## rhombohedral Cr$_{2}$(CO$_{2}$)$_{3}$ (R$\bar{3}$c), (01$\bar{1}$2) face
ML-DFT (r2SCAN) results
ionization energy: 5.36 eV

## Sc11GaAu12N24 (Pm), (12-1) surface
ML-DFT (r2SCAN) results
surface energy: 1.08 J/m²

## Cu(100) contact to 1L-ZrS$_{3}$
ML-r²SCAN+rVV10 results
work of separation without relaxation: 2.07 J/m²

## monoclinic Sr$_{2}$As$_{2}$O$_{7}$ (C2/m), point defect Cl$_{\mathrm{O}}$
ML-hybrid DFT (HSE06) results
remark: further charges may be stable
trap level E$_{t}$ − E$_{v}$ (0/+): 3.40 eV